Calculated results with some random noise added

At the approximate HSE06 level, the Nb_Hf-V_O pair in m-HfO2 shows a stabilization energy of the pair in Nb_Hf(+1) + v_O(+1) → Nb_Hf–v_O(+2) of 0.07 eV.